Machine-learning estimates, not calculations

Within ML-predicted r²SCAN+rVV10, cubic CaSe(100) on top of tetragonal AlGaAs2(112) [zincblende (110)] is found to have an interfacial work of separation of 0.5 J/m².
F-43m GaP(110) on P42/ncm AuBr(001) was studied in ML-predicted r²SCAN+rVV10, where its interfacial work of separation equals 0.2 J/m².
Within ML-predicted r²SCAN+rVV10, Cmcm VB(010) on P-3m1 CaMg2As2(10-11) (remark: this method failed a lab check: work of separation) is found to have an interfacial work of separation of 1.8 J/m².
cubic PdGa(110) on top of cubic LaPt2(110) was studied in ML-predicted r²SCAN+rVV10, where its interfacial work of separation equals 2.6 J/m².